Values estimated by a neural network for possibly hypothetical materials (not first-principles results)

formula & symmetry & system & functional & remark & transition level below conduction band (+1/0) [eV] \\
\hline
La3BO6 & Cmc21 & lanthanum monovacancy & ML-HSE06 hybrid DFT & further charges may be stable & 4.69 \\